Machine-learning estimates, not calculations

crystal, functional, remark, ideal work of separation [J/m²]
P213 CoSi(110) on P21/c Sr2B2O5(001), ML-estimated r2SCAN+rVV10, this method failed a lab check: work of separation, 0.82
NdZn(110) (Pm-3m)/Ti6O(0001) (P-31c), ML-estimated r2SCAN+rVV10, -, 2.97